ML-r²SCAN predicts that ScIn4GaWO8 in P-1 has a formation energy of -2.0 eV per atom. ML-r²SCAN predicts that Ni3PtZn4 in Pm has a formation energy of -0.3 eV per atom. ML-GGA-PBEsol gives Sr2InGa in P4/mmm, no. 123 a formation energy of -0.4 eV per atom. ML-r²SCAN gives CuTl3Te6 in P-31m, no. 162 a formation energy of -0.1 eV per atom.